TiPdSn: ML-estimated formation enthalpy = -0.65 eV/atom

Na8SiS6: ML-estimated Debye temperature θ_D = 320 K

Mg2BaN2: ML-estimated ionization energy = 2.95 eV

RhRbO2: ML-estimated ε_0 = 8.7